This document contains no calculations or measurements, only machine-learned estimates of what each named method would give. Some random noise has been added.

The value we adopt for the surrogate r²SCAN+rVV10 relaxed work of separation (impurity left on the energetically preferred surface) of an overlayer of Ru (0001) on SnO₂ (110) with 0.20 ML of N at the buried interface (remark: this method failed a lab check: a work of adhesion's change between two substrates) is 1.89 J/m^2.
Within the surrogate r²SCAN+rVV10 approximation, the separation energy per unit area (after relaxation, impurity kept on the side that minimizes the energy) for the interface between CoAl (110) and Mo-terminated Mo₃Si (001) containing 1.1e15 Cl atoms per square centimetre (remark: this method has passed no lab check, and failed one on pairs that react) takes the value 1.0 J/m^2.
Surrogate r²SCAN+rVV10 predicts the relaxed work of adhesion for Sn (100) on HfGeO₄ (001) with 0.20 ML of Cl where the two meet (remark: this method failed a lab check: a work of adhesion's change between two substrates) to be 0.4 J/m^2.
Result for baddeleyite-structured HfO₂ (1̄11) coated with Rh (001), with C at 13.7 atoms per nm² at the boundary (remark: not checked against measurements), surrogate r2SCAN meta-GGA level, relaxed work of separation (impurity left on the energetically preferred surface): 0.12 J/m^2.
Note that the surrogate r2SCAN meta-GGA relaxed separation work for C49-structured TiSi₂ (001) coated with Sn (100), with 5.3 atoms/nm² of Si at the boundary (remark: not checked against measurements) is 0.77 J/m^2.
The surrogate r²SCAN+rVV10 relaxed separation work for Au (111) on Ti-terminated Ti₂SC (0001) with an amount of N equivalent to 0.56 ML where the two meet (remark: this method has passed no lab check, and failed one on pairs that react) is about 0.6 J/m^2.
Surrogate r²SCAN+rVV10 predicts the relaxed work of separation (impurity left on the energetically preferred surface) for an overlayer of Sb (0001) on WO₂ (111) with 13.7 atoms of O per square nanometre at the buried interface (remark: this method has passed no lab check, and failed one on pairs that react) to be 1.0 J/m^2.
Q: What is the surrogate r²SCAN+rVV10 impurity-modified work of separation for Mo (110) on LaAlO₃ (101̄0) with 13.6 atoms/nm² of B between them (remark: this method failed a lab check: a work of adhesion's change between two substrates)? A: 1.8 J/m^2.
The predicted impurity-modified work of separation for Ag (001)/TaSi₂ (112̄1) with H impurities at 1.1e15 cm⁻² between film and substrate (remark: this method has passed no lab check, and failed one on pairs that react), using surrogate r²SCAN+rVV10, is 1.53 J/m^2.
For the TiN (001)-on-N-terminated Ta₂N (1̄21̄1) interface carrying N at a coverage of 0.58 ML (remark: not checked against measurements), the surrogate r2SCAN meta-GGA work of adhesion (energy per area to part the interface into relaxed surfaces, leaving the impurity where the energy is lower) is 0.00 J/m^2.
The surrogate r²SCAN+rVV10 data give the work of separation (relaxed separated slabs minus the joined interface, per unit area, with the impurity on its preferred side) for an interface holding C at a dose of 4.1e14 cm^-2 between Bi (0001) and CoSi₂ (111) (remark: this method has passed no lab check, and failed one on pairs that react) as 0.77 J/m^2.
Using surrogate r²SCAN+rVV10, we find that the work of separation after relaxation for the Ru (0001)/ε-TaN-structured TaN (112̄0) interface with 6.7 atoms/nm² of Si (remark: this method has passed no lab check, and failed one on pairs that react) is about 2.03 J/m^2.
Going by surrogate r2SCAN meta-GGA, the work of separation (relaxed separated slabs minus the joined interface, per unit area, with the impurity on its preferred side) for the In (101)/Sr-terminated SrVO₃ (001) junction incorporating 3/4 ML of Mn (remark: not checked against measurements) should be 0.7 J/m^2.
